Surrogate-model predictions

Formula	Space group	Case	Functional	Remark	Result
wurtzite GaN	P63mc	Ge on Ga's site next to Mo on Ga's site	ML-estimated HSE06 hybrid DFT	shallow levels aren't counted	(4+/3+) transition level above the valence band 0.3 eV
theta-aluminum oxide	-	(K(i)–Cl(O)) defect complex	ML-HSE06 hybrid DFT	shallow levels aren't counted	(2+/0) transition level above the valence band 5.53 eV